Machine-learning estimates, not calculations

ML-estimated HSE06 predicts that Y$_{\mathrm{Ga}}$-N$_{\mathrm{i}}$ in wurtzite gallium(III) nitride has a binding energy (positive if they attract) (Fermi level at the valence band's top) of 0.23 eV.